Predictions of a model fitted to DFT for materials that may not exist (not simulated directly)

We ran ML-r2SCAN with hybrid band edges on a-Ti0.6Al0.4O1.1N0.47 on top of GaN (remark: a learned potential made the glass; this method failed a lab check) and found that its conduction band step from GaN to Ti0.6Al0.4O1.1N0.47 is 0.53 eV.
When a-Si0.6Mg0.4O1.37N0.15 on top of GaN is calculated with ML-r2SCAN with hybrid band edges (remark: a learned potential made the glass; this method failed a lab check), the conduction band step from GaN to Si0.6Mg0.4O1.37N0.15 is 3.06 eV.
When a-Y0.8Ge0.2O1.6 on top of InP is calculated with ML-r2SCAN with hybrid band edges (remark: a learned potential made the glass; this method failed a lab check), the conduction band step from InP to Y0.8Ge0.2O1.6 is 2.30 eV.
When a-Mg0.7Si0.3O2.35 on top of InGaAs2 is calculated with ML-r2SCAN with hybrid band edges (remark: a learned potential made the glass; this method failed a lab check), the conduction band step from InGaAs2 to Mg0.7Si0.3O2.35 is 3.62 eV.
We ran ML-r2SCAN with hybrid band edges on a-ScYO3 on top of GaN (remark: a learned potential made the glass; this method failed a lab check) and found that its conduction band step from GaN to ScYO3 is 1.55 eV.
We ran ML-r2SCAN with hybrid band edges on a-ZrMgO3 on top of Si (remark: a learned potential made the glass; this method failed a lab check) and found that its conduction band step from Si to ZrMgO3 is 1.54 eV.
When amorphous TlTaO4 on 4H-SiC is calculated with ML-r2SCAN with hybrid band edges (remark: a learned potential made the glass; this method failed a lab check), the conduction band step from 4H-SiC to TlTaO4 is 0.04 eV.
When a-Hf0.8Si0.2O2 on top of 4H-SiC is calculated with ML-r2SCAN with hybrid band edges (remark: a learned potential made the glass; this method failed a lab check), the conduction band step from 4H-SiC to Hf0.8Si0.2O2 is 1.24 eV.